These calculated values have been blurred a little, so none is exact

[approximate hybrid DFT (HSE06)] monoclinic HfO2 (space group P21/c), Mg on Hf's site next to Si on Hf's site: pairing energy (energy cost of separating the pair) for Mg_Hf (q = -2) + Si_Hf (q = 0) ⇌ (Mg_Hf-Si_Hf) (q = -2) = 0.47 eV